Estimates, from a fitted model

Columns: ML-estimated lattice thermal conductivity [W/mK]; ML-estimated Debye temperature Θ_D [K]; ML-estimated melting temperature [kelvin]; ML-estimated enthalpy of formation [eV atom⁻¹]; ML-estimated thermal conductivity [W/mK]
ZrCGa, 7.6 489 1961 -0.70 20
TiCoBi, 9.9 320 1507 -0.36 14
Sm0.04Ho2.96Tl, 2.55 172 1545 -0.35 5.4
P-3m1 SmCd2Sb2, 1.86 197 1186 -0.56 1.9
CuRe₀.₈₆Ni₀.₉₅Pd₀.₀₅, 7.3 374 1522 0.03 31
Ca₃Mg₆Ag₃Sb₇, 1.58 259 1269 -0.65 1.6
CoSZn, 6.6 351 1355 -0.55 6.9
YbPtAl4, 4.61 337 1592 -0.72 25
P3̄m1 RhMg₂Sb₂, 2.51 265 1263 -0.54 13
P4₂/nmc Zn₀.₁₉Cd₂.₈₁P₂, 1.43 229 1105 -0.23 2.3
Ho₁₁Pd₀.₀₁Ni₃.₉₉As₉, 4.09 283 1951 -1.3 6.8
FeBi₂Se, 1.54 137 844 -0.16 3.0
Ag₂B₂SbAsS₅, 0.80 219 868 -0.30 0.80
Rb₂AgAs, 0.73 143 870 -0.41 0.9
NbMnTe₂, 2.79 184 1407 -0.51 3.5
TeAs2S2, 1.23 193 651 -0.14 1.2